{"compound": "LaMgTiAl3Pd6", "space_group": "F-43m", "system": "(100) surface", "method": "ML-RPBE", "hydrogen adsorption energy calculated with the RPBE functional [eV]": -0.34}
{"compound": "Cr23C6", "space_group": "Fm-3m", "system": "(210) surface", "method": "ML-r2SCAN meta-GGA", "adsorption energy of COOH calculated with the r²SCAN functional [eV]": -2.52}
{"compound": "(122) orthorhombic Sc3FeGa5 surface", "space_group": "Amm2, orthorhombic", "method": "an ML model of the study of adsorption in HSE06+D4 (starting from r2SCAN+rVV10's structures)", "HSE06-D4 E_ad of O [eV]": -2.17}
{"compound": "(11-20) rhombohedral La2RuSi surface", "space_group": "R3m, rhombohedral", "method": "ML-RPBE", "oxygen adsorption energy calculated with the RPBE functional [eV]": -2.52}
{"compound": "(100) monoclinic Cu6Zn2Si surface", "space_group": "C2/m, monoclinic", "method": "ML-r2SCAN meta-GGA", "O adsorption energy (r2SCAN) [eV]": 0.12}
{"compound": "(111) cubic iron surface", "space_group": "Fm-3m, cubic", "method": "ML-RPBE", "oxygen adsorption energy calculated with the RPBE functional [eV]": -0.76}
{"compound": "(210) monoclinic Co2Cu2Te9Se3 surface", "space_group": "Pm, monoclinic", "method": "ML-r2SCAN meta-GGA", "adsorption energy of NH3 calculated with the r²SCAN functional [eV]": -0.83}
{"compound": "(01-12) trigonal Ti8SiSnS4 surface", "space_group": "P3m1, trigonal", "method": "an ML model of the study of adsorption in HSE06 (starting from r2SCAN's structures)", "DFT-HSE06 adsorption energy of atomic hydrogen [eV]": -1.05}